Estimated by a model fitted to DFT

Crystal & Theory & Remark & Work of separation [J/m²] \\
\hline
YAg (111) covered by TbMg (100) & surrogate r2SCAN+rVV10 & - & 2.2 \\
CdTe (100) covered by AlB2-type YSi2 (10-10) & surrogate r2SCAN+rVV10 & this method failed a lab check: work of separation & 0.4 \\
Y5Si3 (0001) covered by TiRu (110) & surrogate r2SCAN+rVV10 & - & 3.2 \\
GeF2 (011) covered by NiF2 (100) & surrogate r2SCAN+rVV10 & - & 0.6 \\
I41/amd GdVO4(100) on R-3m Sb2Te2Se(0001) & surrogate r2SCAN+rVV10 & - & 0.3 \\
Cmc21 MoP2(010) on Cmcm ScSi(001) & surrogate r2SCAN+rVV10 & - & 2 \\
PrCd (100) covered by Na (100) & surrogate r2SCAN+rVV10 & - & 0.8 \\
Ni3Sn4 (20-1) covered by PrH2 (111) & surrogate r2SCAN+rVV10 & - & 1.8 \\
Fd-3m ZnGa2O4(110) on P42/nmc HfO2(001) & surrogate r2SCAN+rVV10 & - & 1.6 \\
RbSmS2 (0001) covered by ZrNi3 (10-10) & surrogate r2SCAN+rVV10 & this method failed a lab check: work of separation & 0.4 \\
TmAu (110) covered by W5Si3 (110) & surrogate r2SCAN+rVV10 & - & 3 \\
Si2N2O (100) covered by ZrMo2 (111) & surrogate r2SCAN+rVV10 & this method failed a lab check: work of separation & 3.9 \\
BaHfN2 (001) covered by Nb (110) & surrogate r2SCAN+rVV10 & this method failed a lab check: work of separation & 1.3 \\
CoAl (110) in contact with V2C (111) & surrogate r2SCAN+rVV10 & this method has passed no lab check, and failed one on pairs that react & 3.4 \\
Fd-3m YPt2(100) on R-3c LaAlO3(01-12) & surrogate r2SCAN+rVV10 & this method failed a lab check: work of separation & 3.3 \\
Cu3VSe4 (110) covered by Ba3As2O8 (01-12) & surrogate r2SCAN+rVV10 & - & 1 \\